Approximate values from a learned model for materials that may not exist (not first-principles results).

With ML-r²SCAN+rVV10, we obtain for amorphous 54.9In$_{2}$O$_{3}$-22.1Ga$_{2}$O$_{3}$-23SiO$_{2}$ (mol%) (remark: a learned potential made the glass) a Young's modulus E of 103 GPa.
Calculations on amorphous Si$_{0.78}$Sr$_{0.22}$O$_{0.548}$N$_{0.822}$ with ML-r²SCAN+rVV10 (remark: a learned potential made the glass) yield a Young's modulus E of 127 GPa.
Calculations on amorphous ZrN$_{1.333}$ with ML-r²SCAN+rVV10 (remark: a learned potential made the glass) yield a Young's modulus E of 164 GPa.
Calculations on amorphous Y90O10 at 2.122 g/cm³ with ML-r²SCAN+rVV10 (remark: a learned potential made the glass) yield a Young's modulus E of 47.2 GPa.
With ML-r²SCAN+rVV10, we obtain for amorphous Pd95Hf5 oxide (remark: a learned potential made the glass) a Young's modulus E of 79 GPa.
Calculations on amorphous Sb$_{9}$Ge$_{4}$Te$_{87}$ with ML-r²SCAN+rVV10 (remark: a learned potential made the glass) yield a Young's modulus E of 19.8 GPa.
Calculations on amorphous 64.8P$_{2}$O$_{5}$-25.7Al$_{2}$O$_{3}$-9.5SrO (mol%) with ML-r²SCAN+rVV10 (remark: a learned potential made the glass) yield a Young's modulus E of 56 GPa.
With ML-r²SCAN+rVV10, we obtain for In$_{76}$Rh$_{24}$ glass (1.620 g/cm3) (remark: a learned potential made the glass) a Young's modulus E of 51.4 GPa.
With ML-r²SCAN+rVV10, we obtain for amorphous Sb$_{49}$Bi$_{31}$Te$_{20}$ (remark: a learned potential made the glass) a Young's modulus E of 29.0 GPa.
With ML-r²SCAN+rVV10, we obtain for amorphous Si$_{0.58}$Y$_{0.25}$Mg$_{0.17}$O$_{0.906}$N$_{0.532}$ (remark: a learned potential made the glass) a Young's modulus E of 128 GPa.
With ML-r2SCAN, we obtain for amorphous Ni$_{80}$N$_{15}$P$_{5}$ (remark: a learned potential made the glass; the modulus is about 15% above a fully relaxed glass's) a Young's modulus E of 120 GPa.
Calculations on amorphous Cu$_{39}$B$_{41}$Ta$_{20}$ with ML-r2SCAN (remark: a learned potential made the glass; the modulus is about 15% above a fully relaxed glass's) yield a Young's modulus E of 184 GPa.
With ML-r²SCAN+rVV10, we obtain for amorphous As$_{13}$Ge$_{55}$Se$_{32}$ (remark: a learned potential made the glass) a Young's modulus E of 42.7 GPa.
Calculations on amorphous Sr87Ti13 oxide with ML-r²SCAN+rVV10 (remark: a learned potential made the glass) yield a Young's modulus E of 55 GPa.
With ML-r²SCAN+rVV10, we obtain for amorphous 52.2CaO-36.7HfO$_{2}$-11.1P$_{2}$O$_{5}$ (mol%) (remark: a learned potential made the glass) a Young's modulus E of 84 GPa.
With ML-r²SCAN+rVV10, we obtain for amorphous 60ZrO$_{2}$-31TiO$_{2}$-9BaO (mol%) (remark: a learned potential made the glass) a Young's modulus E of 118 GPa.